A fitted model's guesses for materials that may not exist (not first-principles results)

non-crystalline Zr-Ba-O (cation ratio Zr:Ba = 93:7) by ML-r2SCAN+rVV10 (remark: a learned potential made the glass) => formation energy per atom (E_form) -3.65 eV/atom
ScNaK₂I₆ in P2₁/c by ML-r2SCAN+rVV10 => valence-band hole effective mass 3.17 m_e
BaLaAgSeS2 in Cmcm by ML-r2SCAN and r2SCAN+rVV10 => electronic contribution to the dielectric constant 5.82
La₃GeS₆ in Cmc2₁, (100) facet by ML-r2SCAN+rVV10 => surface energy γ 0.65 J/m2
HgAg₂SiS₄ in I4̄2m, Ag vacancy diffusion, ion charge: 1, path: the easiest by ML-HSE06 on a learned potential's paths => activation energy for migration 0.44 eV
single-layer ZrS₃ on an Y(0001) electrode by ML-r2SCAN+rVV10 with HSE06 band edges (remark: this method failed a lab check) => electron barrier height -0.05 eV
Ta2W2Re in Pmmn by ML-r2SCAN meta-GGA => bulk modulus B 286 GPa
non-crystalline Si₁₉.₁Mg₁₆.₇Ti₄O₅₄.₈N₅.₄ by an ML model of a learned potential => density 2.74 g cm⁻³